# Properties predicted by machine learning for possibly hypothetical materials

Li2O–SnO2–B2O3–P2O5 glass (34.1 mol% Li2O, 45 mol% SnO2, 15.5 mol% B2O3, 5.4 mol% P2O5) by ML-r2SCAN+rVV10 (remark: a learned potential made the glass) -> density 4.05 g/cm³
Al2O3-TiO2 glass (molar ratio 68.1:31.9) by ML-r2SCAN+rVV10 (remark: a learned potential made the glass) -> density 3.35 g/cm³
LiBiSI2 in P3m1 by ML-r²SCAN -> formation energy -0.84 eV per atom
CsK3As2O5 in Cm by ML-r²SCAN -> hole mass 4.5 m_e